Rough figures, taken from calculations and perturbed at random.

Note on Cd in place of Al or Ga at the interface of AlN on GaN(0001) (2.85×10¹⁴ per cm²): segregation energy (from the interior of GaN) with approximate r²SCAN is about -0.1 eV.
Approximate HSE06 transition level above valence band (+1/0) for Hf on Ge's site next to Hf on Ge's site in alpha-quartz GeO2 (P3121): 0.67 eV.
Q: What is the approximate HSE06 binding energy (positive if they attract) (between neutral defects) for a pair made of a Sr dopant on a La site and the O vacancy in hexagonal lanthanum(III) oxide? A: 3.51 eV.
We consider B in place of Al or In at the interface of In0.5Al0.5As on InP(001) (1.43×10¹⁴ per cm²), for which the approximate r²SCAN energy relative to the main interface site (in place of In, in the interior of InP) is 0.09 eV.
Q: What is the approximate r²SCAN unrelaxed work of separation for the interface between crystalline TiVN$_{2}$ and a-Al$_{2}$O$_{3}$, with 7 O/nm² at the interface (remark: a learned potential made the glass)? A: about 4.40 J/m².
At the approximate r²SCAN level, the energy relative to the main interface site (in place of Si, in the interior of Si0.5Ge0.5) for S in place of Ge or Si at the interface of Si0.5Ge0.5 on Si(111) (1.95×10¹⁴ per cm²) (remark: the alloy is an ordered stand-in) is about 0.20 eV.
Within the approximate r2SCAN (Ansatz, unrelaxed) approximation, the segregation energy from the bulk for S for Si in plane 1 (site 1, with 2 Ti and 3 Si as neighbours) at a contact of amorphous Ti0.33Si0.67 on Si, sample 1 takes the value -1.05 eV.
Going by approximate r²SCAN, the migration barrier (in all three dimensions) for Mo diffusing interstitially in 3C-carborundum (charge state +1, unpaired electrons: 1) should be 1.90 eV.
Approximate r2SCAN+rVV10 with HSE06 band edges | 1L-PtTeSe/1L-Mo$_{0.25}$W$_{0.75}$S$_{2}$ | electron barrier from the lower sheet into the upper | -0.8 eV
The approximate r2SCAN+rVV10 work of separation for P63/mmc MoTe2(0001) on P-4m2 CdZnTe2(112) [zincblende (110)] is about 0.7 J/m².
The approximate r2SCAN with HSE06 band edges value of the hole barrier for GdSi on Si(001), with segregated Se (remark: this method failed its lab check; 4f levels left out) is about 1.03 eV.
